Estimates, from a fitted model

For each compound: ML-estimated bandgap [eV]; ML-estimated static dielectric constant
RuS1.71Te0.25 is 1.2 18
AsEuRbSe4 is 1.2 12
AsRbZn (P6_3/mmc, hexagonal) is 1.2 11
CdCsLaSe3 (Cmcm, orthorhombic) is 2.7 11
Eu4Gd3Ho3O15 is 3.7 18
Pr0.04Ce1.96Te3 is 1.0 20
AlCr0.01SnB0.99O4 is 3.5 14
EuGa1.5Al0.5Cl8 (P2/c, monoclinic) is 3.9 5.0
Rb2Se4TlV is 1.5 11
Cl2ITeTl is 1.9 15
Mg0.1Cd0.9S is 2.6 9
Al7Ba6Na3S18 is 4.0 10
Cd0.05Pb0.95O2 (P4_2/mnm, tetragonal) is 1.7 19
CdO4SnTl2 is 2.4 19
KGe0.4Sn0.6AuS3 is 2.3 11
C10Cl2Mn2NO9Sn is 3.4 4.8
CuGa3Na2S6 is 2.6 9
Lu2Fe0.9Mn0.1S4 is 1.7 12
KAlZn2Te4 is 2.1 10
Cu2.09Zn1.06Ge0.95Se3.94S0.06 is 1.4 12
Bi2Se1.6S1.4 is 0.64 90
Pb0.95Ba0.05O is 2.4 24
Cs2Tl0.9K0.1Br5 is 2.2 10
CsPbI1.55Br1.45 is 2.1 19